Machine-learning estimates, not calculations

formula; theory; remark; W_sep [J m⁻²]
Pca21 PtGeSe(010) on Fm-3m PbS(110); ML-predicted r²SCAN+rVV10; -; 0.5
P-3m1 Er2O2Se(0001) covered by P6/mmm LaCu2(0001); ML-predicted r²SCAN+rVV10; this method failed a lab check: work of separation; 1.52
CuPd(110) on a baddeleyite-structured HfO2(001) substrate; ML-predicted r²SCAN+rVV10; this method failed a lab check: a work of adhesion's change between two substrates; 1.4
Fm-3m SrF2(110) covered by Pbcn W2C(101); ML-predicted r²SCAN+rVV10; this method failed a lab check: work of separation; 1.25
F-43m ZnSe(110) covered by I4/mmm Ca4Bi2O(001); ML-predicted r²SCAN+rVV10; -; 0.41
Pbcn W2C(010) covered by Pm-3m SmRh(100); ML-predicted r²SCAN+rVV10; -; 4.72
Fm-3m Xe(111) covered by Cc Ga2Se3(010); ML-predicted r²SCAN+rVV10; -; 0.18
Ni(001) on a Ti2N(101) substrate; ML-predicted r²SCAN+rVV10; this method has passed no lab check, and failed one on pairs that react; 3.93
Sn(100) on CaO(110) (rock salt structure); ML-predicted r²SCAN+rVV10; this method failed a lab check: a work of adhesion's change between two substrates; 1.13
P42/mnm SnO2(100) covered by P2/c MgWO4(010); ML-predicted r²SCAN+rVV10; -; 0.63
Pnnm CaBr2(100) covered by I41/amd Sn(101); ML-predicted r²SCAN+rVV10; this method failed a lab check: work of separation; 0.25
I-42d CdSnAs2(110) covered by Fm-3m NbN(100); ML-predicted r²SCAN+rVV10; this method failed a lab check: work of separation; 1.19
Pbca ZnAs(100) covered by Fm-3m LaTe(100); ML-predicted r²SCAN+rVV10; this method failed a lab check: work of separation; 1.14
Fm-3m Pt(111) covered by Cmce Ga(001); ML-predicted r²SCAN+rVV10; -; 3.68
F-43m GaAs(111)B covered by F-43m NiMnSb(111); ML-predicted r²SCAN+rVV10; this method failed a lab check: work of separation; 2.42
Pm-3m Cu3Au(100) covered by P4/mmm NbIr(100); ML-predicted r²SCAN+rVV10; -; 3.94